Formula; Space group; Method; Remark; Result
La9Ti4Ni8B2C4; P-4; ML-DFT (r2SCAN); -; light transmittance τv of a 10 nm layer 23.6 %
Pd3As2Sn2; No. 12; ML-DFT (r2SCAN); -; transverse wave speed cT 1.80 km/s
PrSnRuO6; No. 84; ML-r²SCAN shifted to the HSE06 gap; 4f levels left out; predicted onset energy in excess of the band gap Eg 0.116 eV
Y8NiCu2; No. 166; ML-DFT (r2SCAN); probably metallic, and in good metals electrons carry most of the heat; minimum phonon thermal conductivity 0.517 W/m·K
La24H40N2O4; No. 2; ML-r²SCAN+rVV10; -; Young's modulus (Y) 86 GPa
Na2Ga3PtO8; R-3m; ML-r²SCAN+U; -; real part of the dielectric function at 633 nm 3.5
Sc23WTe24S24; No. 1; ML-DFT (r2SCAN); -; volume per atom 25.1 A^3/atom
AgMoSi2O7; No. 5; ML-DFT (r2SCAN); -; phonon free energy Fph(50 K) 83.8 meV/atom
HfTi3N; Cm; ML-DFT (r2SCAN); -; longitudinal elastic wave velocity (vl) 5.79 km/s
La9Dy3In4Ni8O32; No. 51; ML-DFT (r2SCAN); 4f moments left out; Js 0.001 T
C14H10N4O6; No. 14; ML-r²SCAN+rVV10; -; volume per atom 9.66 A^3/atom
RbPbMnCl6; No. 1; ML-r²SCAN+U+rVV10 shifted to the HSE06 gap; -; optical anisotropy Δn (589 nm) 0.38